Q: What does ML-DFT (r2SCAN) give for rhombohedral Na$_2$Rh$_3$S$_2$ (space group R$\bar{3}$m)?
A: The R(650 nm) is 53 %.